| crystal | symmetry | case | functional | remark | result |
|---|---|---|---|---|---|
| Ag$_{2}$SnGeBr$_{6}$ | Pm | - | ML-r2SCAN+rVV10 | - | E$_{f}$ -0.58 eV per atom |
| LaAlO$_{3}$(10$\bar{1}$4) (rhombohedral perovskite structure) with a Bi(0001) overlayer | - | - | ML-r2SCAN+rVV10 | this method failed a lab check | work of separation 0.39 J m⁻² |
| NaSbS$_{2}$ (sodium antimony disulfide) | C2/c | - | ML-r2SCAN | - | r2SCAN high-frequency relative permittivity 7.06 |
| VTe$_{2}$/1L PtS$_{2}$ junction | - | - | ML-r2SCAN+rVV10 with HSE06 band edges | this method failed a lab check | n-type Schottky barrier height 0.74 eV |
| potassium sodium magnesium phosphide KNaMg$_{2}$P$_{2}$ | P4mm | (110) facet | an ML model of the study of adsorption in HSE06 (starting from r2SCAN's structures) | - | energy of adsorption of CO from the Heyd–Scuseria–Ernzerhof (HSE06) functional -0.37 eV |
| LiYF$_{4}$(112) (scheelite structure) with a Sb(0001) overlayer | - | - | ML-r2SCAN+rVV10 with HSE06 band edges | - | n-type Schottky barrier height 4.32 eV |
| amorphous GeS (atomic ratio Ge:S = 13:87) | - | - | ML-r2SCAN+rVV10 | a learned potential made the glass | Young's modulus (Y) 10.6 GPa |
| sodium zinc telluride Na$_{2}$ZnTe$_{2}$ | Ibam | - | ML-TASK | - | estimated bandgap 3.00 eV |